Machine-learning estimates, not calculations

{"formula": "Imm2 Cu2SnTe3(010)/R-3m Bi2Se3(0001)", "xc": "ML-r²SCAN+rVV10", "remark": "this method failed a lab check: work of separation", "ideal work of separation (W_sep) [J/m^2]": 0.21}